Approximate values: calculated results with some random noise added.

The approximate HSE06 number for the energy of the highest saddle point for an impurity jump of vacancy-assisted diffusion of substitutional F on O sites in rutile germanium dioxide (1+ charge state) is 4.06 eV.
System: vacancy-assisted diffusion of substitutional Mg on Y sites in rhombohedral yttrium oxyfluoride (4- charge state) (remark: 1 of the search's elastic bands or relaxations gave no result, which could hide a lower path; The guest and the vacancy have formal charges of one sign, so they may repel, and be kept together only by the definition); functional: approximate HSE06; energy of the highest saddle point for an impurity jump: about 2.2 eV.
The predicted energy of the highest saddle point for an impurity jump for vacancy-assisted diffusion of substitutional Ag on Au sites in fcc gold, using approximate r²SCAN, is about 0.2 eV.
Based on approximate r²SCAN, the energy of the highest saddle point for an impurity jump for vacancy-assisted diffusion of substitutional Al on Si sites in 3C-silicon carbide (2- charge state, unpaired electrons: 3) (remark: The lowest form has the vacancy as far from the guest as the definition allows, so they may repel, and be kept together only by the definition; If the spin changes on the way, to 1 unpaired electrons, the barrier in r2SCAN could be as low as 3.68 eV; If the spin changes on the way, to 1 unpaired electrons, the barrier in HSE06 could be as low as 3.61 eV) is estimated at 2.78 eV.
Based on approximate HSE06, the energy of the highest saddle point for an impurity jump for vacancy-assisted diffusion of substitutional N on S sites in bulk 2H-tungsten disulfide (1- charge state) is estimated at 3.9 eV.
